Machine-learning estimates, not calculations

{"compound": "GaSe(0001) (P63/mmc) grown on KBr(100)", "method": "ML-r2SCAN+rVV10", "work of separation [J/m²]": 0.2}
{"compound": "PtSi(100) grown on Pt3Ge2(001)", "method": "ML-r2SCAN+rVV10", "work of separation [J/m²]": 2.11}
{"compound": "Ag2BaS2(0001) grown on trigonal Pr2O3(0001)", "method": "ML-r2SCAN+rVV10", "work of separation [J/m²]": 0.79}
{"compound": "P4/mbm Ta3B2(110) on I41/a SrAu2O4(112)", "method": "ML-r2SCAN+rVV10", "remark": "this method failed a lab check: work of separation", "work of separation [J/m²]": 6.13}
{"compound": "SrPd5(11-21) grown on Ti3AlN(110)", "method": "ML-r2SCAN+rVV10", "work of separation [J/m²]": 4.48}
{"compound": "Ru(0001) on SiO2(111) (α-cristobalite structure)", "method": "ML-r2SCAN+rVV10", "remark": "this method failed a lab check: a work of adhesion's change between two substrates", "work of separation [J/m²]": 1.03}
{"compound": "HfC(100) grown on RbTmS2(10-11)", "method": "ML-r2SCAN+rVV10", "remark": "this method failed a lab check: work of separation", "work of separation [J/m²]": 0.53}
{"compound": "HfIr3(100) grown on ZrMo2(110)", "method": "ML-r2SCAN+rVV10", "work of separation [J/m²]": 5.99}